# Neural-network predictions

Compound & Symmetry & Case & Theory & Remark & Result \\
\hline
SrMg2O4 & I41/a & Mg and Sr on each other's sites, charge: 0 & ML-r2SCAN meta-GGA & - & site-exchange energy for two neighboring atoms 2.35 eV \\
a-TaZnS (atomic ratio Ta:Zn:S = 59:12:29) & - & - & ML-r²SCAN+rVV10 & a learned potential made the glass & modulus of elasticity in tension 133 GPa \\
CrPd14Sn & P4/mmm, no. 123 & (100) slab & ML-r2SCAN meta-GGA & - & surface formation energy 1.68 J/m^2 \\
TaS2Br2 & Immm & Se on Br's site & ML-HSE06 hybrid DFT & further charges may be stable & acceptor ionization energy (0/−1) 1.08 eV \\
amorphous S34Ta28La26Al12 oxide & - & - & ML-HSE06 hybrid DFT & a learned potential made the glass & estimated energy gap including band tails 5.17 eV \\
Ba0.5Pb0.5Hf0.75Ti0.25O3/SrSn0.25Hf0.75O3 heterostructure on SrTiO3(001) & - & - & an ML model of a dielectric-dependent hybrid + spin-orbit coupling & this method failed a lab check & valence band offset of Ba0.5Pb0.5Hf0.75Ti0.25O3 with respect to SrHf0.75Sn0.25O3 1.26 eV \\
HfRh on CdTe(001) & - & - & ML-r²SCAN with HSE06 band edges & this method failed a lab check & barrier height Φ_Bn 0.33 eV \\
Ta15Mn12Nb5CuNi5 & I4/mmm, no. 139 & - & ML-r2SCAN meta-GGA & - & G-modulus 105 GPa \\
LaZnGa2Al & I-4m2, no. 119 & - & ML-r2SCAN meta-GGA & - & G-modulus 48.7 GPa \\
NiMoC & Fdd2, no. 43 & (110) slab & ML-r2SCAN meta-GGA & - & workfunction 4.42 eV \\
AcLuSi3O7 & P6322, no. 182 & P substitutional on O, in the growth environment that most promotes this defect & ML-r²SCAN with HSE06 band edges & further charges may be stable & energy of defect formation with the Fermi level at the gap centre 2.36 eV \\
Si14Zn4Ga12O35 & F23 & - & ML-r2SCAN meta-GGA & - & conduction-band effective mass 1.91 mₑ \\
a-Si–Sr–O–N (23.4 at.% Si, 19.2 at.% Sr, 40.2 at.% O and 17.2 at.% N) & - & - & ML-r2SCAN meta-GGA & a learned potential made the glass & per-atom formation energy -2.54 eV/atom \\
film of cubic ZrN (100) on cubic Si (110), lattice match 2 & - & - & ML-r²SCAN+rVV10 & this method failed a lab check & work of interfacial separation 1.91 J/m^2 \\
FrLa(SeO3)2 & C2/c & - & ML-r2SCAN meta-GGA & - & compression modulus 36.7 GPa \\
Ga2SiS & I-42d & neutral Si vacancy, Si-rich & ML-r²SCAN+rVV10 & - & defect formation enthalpy ΔH_f 2.47 eV \\
In6TeO12 & R-3 & F on O's site & ML-r²SCAN with HSE06 band edges & further charges may be stable & (+1/0) level relative to the valence band maximum 2.88 eV \\
CaBi2O4 & C2/c & Si on Bi's site & ML-r²SCAN with HSE06 band edges & further charges may be stable & acceptor ionization energy (0/−1) 2.88 eV \\
a-GeTeS (atomic ratio Ge:Te:S = 22:33:45) & - & - & an ML model of a learned potential & - & mass density ρ_m 3.78 g/cm3 \\
AgHoO2 & P63/mmc, no. 194 & (0001) slab & an ML model of the study of adsorption in HSE06+D4 (starting from r²SCAN's structures) & - & CO adsorption energy (HSE06+D4) -1.17 eV \\
SrIn2P2 & P63/mmc & - & ML-r2SCAN meta-GGA & - & ε_∞ 10.2 \\
InP0.3125As0.6875/Zn0.25Mg0.75Se0.75Te0.25 heterostructure on Zn0.625Cd0.375Se(001) & - & - & ML-HSE06 + spin-orbit coupling & this method failed a lab check & valence band offset of InAs0.6875P0.3125 with respect to Zn0.25Mg0.75Se0.75Te0.25 0.98 eV \\
Ca4Cu3Mn2O4S4 & Ibam, no. 72 & - & ML-HSE06 hybrid DFT & - & estimated VBM–CBM gap 1.44 eV \\
Ca3Hf2O7 & Cmcm, no. 63 & - & ML-r2SCAN meta-GGA & - & compression modulus 152 GPa \\
KSbS & C2, no. 5 & (310) slab & ML-r²SCAN+rVV10 & - & surface formation energy 0.29 J/m^2 \\
film of monoclinic TaAs2 (20-1) on orthorhombic W2C (101) & - & - & ML-r²SCAN+rVV10 & this method failed a lab check & work of interfacial separation 3.27 J/m^2 \\
La5AcN6 & C2/m, no. 12 & (101) slab, from the bulk band edges & ML-r2SCAN meta-GGA & - & ionization potential 2.70 eV \\
a-SiSe (atomic ratio Si:Se = 23:77) & - & - & ML-r²SCAN+D3 & a learned potential made the glass & estimated band gap (tail states excluded) 2.04 eV \\
Na2MgAlF7 weberite & - & - & ML-r2SCAN meta-GGA & without LO-TO splitting & maximum zone-center phonon frequency (no LO-TO splitting) 686 cm-1 \\
Cd2HgTe3 & Cc, no. 9 & neutral Te-site vacancy, μ_Te at the Te-rich limit & ML-r²SCAN+rVV10 & - & defect formation enthalpy ΔH_f 1.92 eV \\
Ce2N2Se & P-3m1 & - & ML-HSE06 hybrid DFT & - & ε_∞ 10.2 \\
LaCuGeC & P-6m2, no. 187 & - & ML-r2SCAN meta-GGA & - & compression modulus 100 GPa \\